Wherever a method is named below, the value is a machine-learned estimate of what it would give, not a calculation or measurement. Some random noise has been added.

Turning to one B atom in an interstitial position and substitutional Ru on the Si site in adjacent positions in the Si lattice, the estimated HSE06 neutral-pair binding energy amounts to 2.2 eV.
The table lists the estimated HSE06 pairwise binding energy for substitutional P on the Hf site in the first coordination shell of Mg substituting for Hf in hafnon, HfSiO4 (remark: all defects neutral) as 6.29 eV.
Q: What is the estimated r2SCAN relaxed adhesion energy (work per area to split the interface, minimized over which surface keeps the impurity) for the interface between Au(001) and scheelite-type CaMoO4(001) containing 7.4 atoms of Cl per square nanometre (remark: not checked against measurements)? A: 0.1 J/m2.
The entry for SiGe containing the Ta_Ge substitutional defect and N on the Ge sublattice as nearest neighbours records the estimated HSE06 binding energy (drop in energy from two distant neutral defects to one neutral pair) as 0.9 eV.
Modelling the Zr interstitial at the interface of Ru on Ge(110) (remark: an idealized interface) with estimated r2SCAN, one finds that the segregation energy per dopant atom is -2.8 eV.
If you need the defect-pair binding energy (all species neutral, positive for attraction) for the Zr_i defect paired with the N_i defect at nearest-neighbour distance in Cu2O (Pn-3m), estimated HSE06 gives 4.1 eV.
What does estimated r2SCAN+rVV10 give for the relaxed work of adhesion of an interface holding O at a coverage of 1/3 ML between Cu(111) and N-ended TaN(10-12) (tungsten carbide structure) (remark: this method has passed no lab check, and failed one on pairs that react)? 0.71 J/m2.
The estimated HSE06 functional places the binding energy (neutral pair relative to its separate neutral parts, positive if bound) for the 1NN complex of one F atom adsorbed on the sheet with Br at a site normally held by Se in monolayer WSe2 at 1.7 eV.
Estimated HSE06 puts the complex binding energy (sum of the two neutral formation energies minus that of the neutral pair) for substitutional La on the Si site and one Sc atom in an interstitial position on neighbouring sites in SiGe, ordered as zinc blende (the real alloy is random) at 2.3 eV.
Modelling Au(001) deposited over Cr at a dose of 2.2e14 cm^-2 on SnO2(100) (rutile structure) (remark: not checked against measurements) with estimated r2SCAN, one finds that the work of separation (relaxed separated slabs minus the joined interface, per unit area, with the impurity on its preferred side) is 0.6 J/m².
Applied to Mo(110)/Ga2O3(100) (β-gallia structure) with a sheet density of 5.7e14 B atoms per cm² between film and substrate (remark: not checked against measurements), estimated r2SCAN gives the interfacial work of separation (both surfaces relaxed, impurity retained by the one that binds it more strongly) as about 1.0 J/m2.
The estimated r2SCAN+rVV10 data give the relaxed work of separation (cost per unit area of detaching the film, with the impurity on the more favourable face) for Ni(111) on ilmenite-type ZnTiO3(0001) with H at 6.0 atoms per nm² between them (remark: this method failed a lab check: a work of adhesion's change between two substrates) as about 0.9 J/m2.
Density functional theory with estimated HSE06 puts the interstitial trapping energy for an extra B atom between lattice sites held at the As3V cluster in Ge (remark: all defects neutral) at 3.8 eV.
Estimated r2SCAN predicts the interface segregation energy (referenced to the dopant inside the semiconductor, negative if the best interface site attracts it) for an extra Na atom between lattice sites located at the Si(110)/CoSi boundary (remark: an idealized interface) to be -1.93 eV.
